formula; symmetry; theory; remark; top optical phonon [cm⁻¹]
Ra2TiSi2O8; P1; ML-r2SCANh; without LO-TO splitting; 1052
Cu5Sc3In2O10; C2/m; ML-r2SCAN meta-GGA; without LO-TO splitting; 723
K4NiSn2S7; P1; ML-r2SCAN meta-GGA; without LO-TO splitting; 383
C2F8BaO6P2; C2/c; ML-r2SCAN+rVV10; without LO-TO splitting; 1483
BiAsSe3; Pnma; ML-r2SCAN+rVV10; without LO-TO splitting; 232
CuIn4SnO8; R3m; ML-r2SCAN meta-GGA; without LO-TO splitting; 596
HgGeO3; I212121; ML-r2SCAN meta-GGA; without LO-TO splitting; 841
SnS3; Aea2; ML-r2SCAN+rVV10; without LO-TO splitting; 483
BePtSe3; P3m1; ML-r2SCAN+rVV10; without LO-TO splitting; 542
nickel pyrovanadate; P21/c; ML-r2SCAN+U; without LO-TO splitting; 976
CaHgAsPb2I2Br5; P-1; ML-r2SCAN+rVV10; without LO-TO splitting; 244
ordered Cs2Te0.75S0.25; R3m; ML-HSEsol; without LO-TO splitting; 151